Every entry in this file is a machine-learned estimate of what the listed functional would return, not a calculated or measured result. Some random noise has been added.

Estimated segregation energy (best interface site versus semiconductor bulk, negative values favour pile-up) for the Sb (arsenic type)/Si(110) heterointerface hosting interstitial Ag (remark: an idealized interface) (estimated DFT (r2SCAN)): about -2.48 eV.
[estimated hybrid DFT (HSE06)] The pairing energy (isolated neutral defects minus neutral pair, positive if bound) for 1L-MoTe2 containing one H atom in place of a host Mo atom and the H adatom as nearest neighbours is about 1.38 eV.
The entry for the SbB3V complex in diamond-cubic Ge (Fd3̄m, No. 227) (remark: all defects neutral) records the estimated hybrid DFT (HSE06) total vacancy-dopant binding energy as 2.1 eV.
The entry for the interface between Ru(0001) and TiO2(110) (rutile type) containing an amount of O equivalent to 0.17 ML (remark: not checked against measurements) records the estimated DFT (r2SCAN) work of separation as about 1.0 J/m^2.
With estimated DFT (r2SCAN), the impurity-modified work of separation for a layer of Pt(001) on a substrate of rock salt-type LiCl(001) with 0.92 ML of C sandwiched between them (remark: not checked against measurements) is 0.01 J/m^2.
If you need the relaxed film-substrate work of separation for Au(111) on fluorite-type CeO2(110) with 1.1e15 Cl atoms per square centimetre where the two meet (remark: this method failed a lab check: a work of adhesion's change between two substrates), estimated r2SCAN+rVV10 gives about 1.0 J/m^2.
With the estimated hybrid DFT (HSE06) functional, the binding energy (positive if they attract) (between neutral defects) for interstitial Au next to interstitial Co in diamond-cubic Ge (Fd-3m) works out to 1.0 eV.
Checked the estimated hybrid DFT (HSE06) Eb for neutral defects (positive = bound) for the complex formed by a molybdenum-for-titanium substitution and a missing strontium atom in tetragonal STO and got about 1.3 eV.
